amorphous Sr22S57Se21 by ML-r2SCAN meta-GGA (remark: a learned potential made the glass) -> low-frequency dielectric constant 10.7
non-crystalline La2O3–Al2O3 (53 mol% La2O3, 47 mol% Al2O3) by ML-r2SCAN meta-GGA (remark: a learned potential made the glass) -> low-frequency dielectric constant 17.7
amorphous Si41Y35B24 oxide by ML-r2SCAN meta-GGA (remark: a learned potential made the glass) -> low-frequency dielectric constant 8.6
amorphous Ag65Ti14B11La10 oxide by ML-r2SCAN meta-GGA (remark: a learned potential made the glass) -> low-frequency dielectric constant 17.9
non-crystalline Ge19Sb43Se31S7 (at.%) by ML-r2SCAN meta-GGA (remark: a learned potential made the glass) -> low-frequency dielectric constant 28.0
amorphous Ge61Zr20In19 oxide by ML-r2SCAN meta-GGA (remark: a learned potential made the glass) -> low-frequency dielectric constant 11.3
melt-quenched amorphous In0.52Al0.4B0.08OxNy (N/(N+O) = 0.42) by ML-r2SCAN meta-GGA (remark: a learned potential made the glass) -> low-frequency dielectric constant 14.5
non-crystalline Ta2O5–ZrO2–BaO (39.9 mol% Ta2O5, 53.1 mol% ZrO2, 7 mol% BaO) by ML-r2SCAN meta-GGA (remark: a learned potential made the glass) -> low-frequency dielectric constant 20.1
non-crystalline Al2O3–Ta2O5–Sc2O3 (62 mol% Al2O3, 29 mol% Ta2O5, 9 mol% Sc2O3) by ML-r2SCAN meta-GGA (remark: a learned potential made the glass) -> low-frequency dielectric constant 12.3
non-crystalline TiO2–B2O3 (85.7 mol% TiO2, 14.3 mol% B2O3) by ML-r2SCAN meta-GGA (remark: a learned potential made the glass) -> low-frequency dielectric constant 21.5
non-crystalline ZnO-In2O3-Ga2O3 (molar ratio 74.2:17.6:8.2) by ML-r2SCAN meta-GGA (remark: a learned potential made the glass) -> low-frequency dielectric constant 13.6
non-crystalline In10Ge19Sb20Te51 (at.%) by ML-r2SCAN meta-GGA (remark: a learned potential made the glass) -> low-frequency dielectric constant 36.5
amorphous Ge39Se52Te9 by ML-r2SCAN meta-GGA (remark: a learned potential made the glass) -> low-frequency dielectric constant 13.4
amorphous Ge28P7Se65 by ML-r2SCAN meta-GGA (remark: a learned potential made the glass) -> low-frequency dielectric constant 8.5
non-crystalline SiO2–MgO–Li2O (48.7 mol% SiO2, 45.5 mol% MgO, 5.8 mol% Li2O) by ML-r2SCAN meta-GGA (remark: a learned potential made the glass) -> low-frequency dielectric constant 6.98
non-crystalline Al2O3–Li2O–B2O3–SiO2 (36.7 mol% Al2O3, 23.9 mol% Li2O, 22.9 mol% B2O3, 16.5 mol% SiO2) by ML-r2SCAN meta-GGA (remark: a learned potential made the glass) -> low-frequency dielectric constant 6.40
non-crystalline In16Si31Te53 (at.%) by ML-r2SCAN meta-GGA (remark: a learned potential made the glass) -> low-frequency dielectric constant 15.2
amorphous Sb77Ti23 oxynitride with 57% N by ML-r2SCAN meta-GGA (remark: a learned potential made the glass) -> low-frequency dielectric constant 29.1
amorphous Ga76Si24 oxide by ML-r2SCAN meta-GGA (remark: a learned potential made the glass) -> low-frequency dielectric constant 9.0
amorphous H32Si43N17O8 at 2.102 g/cm³ by ML-r2SCAN meta-GGA (remark: a learned potential made the glass) -> low-frequency dielectric constant 7.42
amorphous Y40Zr40Hf20 oxynitride with 11% N by ML-r2SCAN meta-GGA (remark: a learned potential made the glass) -> low-frequency dielectric constant 21.9
non-crystalline SiO2–ZnO–WO3–In2O3 (48 mol% SiO2, 27.6 mol% ZnO, 22.4 mol% WO3, 2 mol% In2O3) by ML-r2SCAN meta-GGA (remark: a learned potential made the glass) -> low-frequency dielectric constant 6.97
amorphous Ta70Sc30 oxide by ML-r2SCAN meta-GGA (remark: a learned potential made the glass) -> low-frequency dielectric constant 19.1
non-crystalline La2O3–Bi2O3–PbO (50.4 mol% La2O3, 23.5 mol% Bi2O3, 26.1 mol% PbO) by ML-r2SCAN meta-GGA (remark: a learned potential made the glass) -> low-frequency dielectric constant 22.4
non-crystalline SiO2–GeO2–Li2O (55.8 mol% SiO2, 38.9 mol% GeO2, 5.3 mol% Li2O) by ML-r2SCAN meta-GGA (remark: a learned potential made the glass) -> low-frequency dielectric constant 5.06
non-crystalline Ta2O5–TeO2 (36.1 mol% Ta2O5, 63.9 mol% TeO2) by ML-r2SCAN meta-GGA (remark: a learned potential made the glass) -> low-frequency dielectric constant 21.1
non-crystalline Ge6Te57Se37 (at.%) by ML-r2SCAN meta-GGA (remark: a learned potential made the glass) -> low-frequency dielectric constant 25.2
non-crystalline Ga2O3–In2O3–SnO2–GeO2 (48.3 mol% Ga2O3, 21.2 mol% In2O3, 23.7 mol% SnO2, 6.8 mol% GeO2) by ML-r2SCAN meta-GGA (remark: a learned potential made the glass) -> low-frequency dielectric constant 13.1
non-crystalline Al2O3–GeO2–MgO–SiO2 (50.4 mol% Al2O3, 22.6 mol% GeO2, 16.5 mol% MgO, 10.5 mol% SiO2) by ML-r2SCAN meta-GGA (remark: a learned potential made the glass) -> low-frequency dielectric constant 8.5
non-crystalline Hf0.9Al0.1O0.67N0.85 by ML-r2SCAN meta-GGA (remark: a learned potential made the glass) -> low-frequency dielectric constant 24.2
non-crystalline Al2O3–SiO2–BaO–Y2O3 (45.2 mol% Al2O3, 31.1 mol% SiO2, 20.7 mol% BaO, 3 mol% Y2O3) by ML-r2SCAN meta-GGA (remark: a learned potential made the glass) -> low-frequency dielectric constant 8.5
non-crystalline Ta2O5–MgO–P2O5 (37.6 mol% Ta2O5, 58.2 mol% MgO, 4.3 mol% P2O5) by ML-r2SCAN meta-GGA (remark: a learned potential made the glass) -> low-frequency dielectric constant 14.4